Estimated by a model fitted to DFT

When cubic Fe(100) deposited on cubic GeTe(100) is calculated with ML-predicted r²SCAN+rVV10 (remark: this method failed a lab check: work of separation), the W_sep is 2.91 J/m^2. When Fd-3m Bi2Ru2O7(110) on Fm-3m CdF2(110) is calculated with ML-predicted r²SCAN+rVV10 (remark: this method failed a lab check: work of separation), the W_sep is 1.59 J/m^2.